Crystal, Symmetry, Method, Result
NbTa₃Y₄O₁₆, P1̄, ML-DFT (r2SCAN), hole effective mass 3.4 mₑ
barium orthothiosilicate (Ba₂SiS₄), Cmcm, ML-r²SCAN+rVV10, hole effective mass 1.22 mₑ
C₇H₄OBr₂, P2₁, ML-r²SCAN+rVV10, hole effective mass 5.0 mₑ
Rb₄TeO₅, I4, ML-DFT (r2SCAN), hole effective mass 17.6 mₑ
Na₂KCs₃As₂, P3m1, ML-r²SCAN+rVV10, hole effective mass 3.2 mₑ
Rb2InPuBr6, P21/c, ML-r²SCAN+U+rVV10, hole effective mass 3.5 mₑ
barium silicofluoride (BaSiF₆), P2₁/m, ML-DFT (r2SCAN), hole effective mass 7.0 mₑ
PaThAcO₆, Imm2, ML-DFT (r2SCAN), hole effective mass 1.86 mₑ
HgCd₂Na₂GeSe₂O₄, C2/m, ML-DFT (r2SCAN), hole effective mass 1.29 mₑ
elpasolite YKCs₂F₆, -, "ML-HSE06 with spin-orbit coupling where it matters, averaged at 300 K", direction-averaged hole mass from HSE06 7.8 mₑ
LaAgNi₂O₄, P3̄m1, ML-r²SCAN+U, hole effective mass 2.63 mₑ
Na₂KBN₂, I4/mmm, ML-DFT (r2SCAN), hole effective mass 2.63 mₑ